Estimated by a model fitted to DFT

film of RbLuO₂(101̄4) (R3̄m) on CeO₂(111) (Fm3̄m)
functional: estimated r2SCAN+rVV10
separation work: 0.97 J m⁻²